README: all listed values are machine-learned estimates of what the stated method would give and should not be cited as calculations or measurements. Some random noise has been added.

ML-predicted r2SCAN puts the interface segregation energy for the N-on-Ge substitution where PdH meets Ge(110) (remark: an idealized interface) at -1.29 eV.
Applied to an extra Zn atom between lattice sites held at a cluster of one Ge substituted next to a vacancy in Si (Fd-3m), ML-predicted HSE06 gives the capture energy (drop in energy on adding one neutral interstitial to the neutral cluster) as about 5.20 eV.
This section concerns substitutional Zn at the Pb (fcc)/Si(110) interface (remark: an idealized interface), whose segregation energy (best interface site versus semiconductor bulk, negative values favour pile-up) in ML-predicted r2SCAN is about -1.6 eV.
[ML-predicted HSE06] The defect-pair binding energy for one Ni atom in place of a host Mo atom with an adsorbed B atom as its nearest neighbour in monolayer MoSe2 (remark: all defects neutral) is 2.8 eV.
